# ML estimates for materials that may not exist

Compound; Space group; System; Theory; Remark; Result
crystalline Nb3TlN4 on amorphous Al2O3 with 7 O/nm² between them; -; -; ML-DFT-r2SCAN; "a learned potential made the glass; this method failed a lab check"; effective work function 5.67 eV
GeSb2Te5; Pnma; (010) surface; ML-RPBE; -; ΔE_O (RPBE) 1.36 eV
Ti12Nb15N19; P3m1; -; ML-DFT-r2SCAN; -; plasma frequency 3.31 eV
LiN3·H2O; P63/mcm; -; ML-r²SCAN+rVV10; -; bulk modulus B_0 38.6 GPa
Ni3SnO5; P-31m; -; ML-r²SCAN+U; -; ΔH_f -1.41 eV per atom
I4/mmm In(101) on Pnma SnS(100); -; -; ML-r²SCAN+rVV10 with HSE06 band edges; this method failed a lab check; electron injection barrier 0.39 eV
BaB2; Fd-3m; (100) slab; ML-r²SCAN+rVV10; -; E_vac − E_F 2.22 eV
Nb12InTe26Au4; P4/mmm; -; ML-DFT-r2SCAN; -; bulk modulus B_0 49.6 GPa
Ba2Ca5TeP4; Pbam; (010) slab; ML-r²SCAN+rVV10; -; surface energy 0.81 J/m²
largely disordered PtV on a-HfSiO4; -; -; ML-DFT-r2SCAN; "a learned potential made the glass; this method failed a lab check"; effective work function 4.61 eV
Sr9Bi2Te6; P-1; -; ML-r²SCAN+rVV10; -; bulk modulus B_0 31.1 GPa
Ca12MgGe4N2O2; Pm; carbon substitutional on nitrogen; ML-r²SCAN with HSE06 band edges; further charges may be stable; E(0/+) - E_VBM 0.01 eV
RhAs/CdS(000-1) Schottky contact; -; -; ML-r²SCAN with HSE06 band edges; this method failed a lab check; electron injection barrier 0.53 eV
amorphous SiO2/HfO2 gate stack with 75% Dy–25% C oxide dipole layer; -; -; ML-DFT-r2SCAN; "a learned potential made the glass; this method failed a lab check; the HfO2 is largely crystalline"; ΔVt -0.379 V
Y3Hf4Mg3Si4Ir4; P4/mmm; -; ML-DFT-r2SCAN; -; plasma frequency 2.39 eV
Cs4FeGa3S8; P1; -; ML-DFT-HSE06; -; estimated bandgap 2.86 eV
Sn3GaAs; Cmcm; -; ML-DFT-PBEsol; -; electrical resistivity at 300 K 31.6 μΩ·cm
TiAl2CO7; Cmcm; -; ML-r²SCAN+rVV10; -; G-modulus 101 GPa
Ag4Pb4Br9Cl3; P-3m1; -; ML-r²SCAN+rVV10; -; bulk modulus B_0 29.3 GPa
β-Al0.25In0.5Ga1.25O3/β-AlxIn1−xGaO3 (x = 0.75) heterojunction grown on β-Al0.5Ga1.5O3(001); -; -; an ML model of a dielectric-dependent hybrid + spin-orbit coupling; this method failed a lab check; valence band offset E_v(β-Al0.25In0.5Ga1.25O3) − E_v(β-Al0.75In0.25GaO3) 0.25 eV
C5H9N2O4P; P21; (102) surface, from the bulk band edges; ML-DFT-HSE06; -; valence band maximum below the vacuum level 7.04 eV
Zr3Sc2Mn2S11; Pmna; -; ML-r²SCAN+rVV10; -; electron effective mass m* 1.09 m_e
Sc2GeO5; C2/c; Bi on Sc's site; an ML model of the study of a defect (r²SCAN, against HSE06's band edges, with one trapped carrier's self-interaction removed); further charges may be stable; formation energy of the defect with the Fermi level at mid-gap, under growth conditions that favour it 0.94 eV
Ba4Te3S; F-43m; -; ML-r²SCAN+rVV10; -; ΔH_f -1.98 eV per atom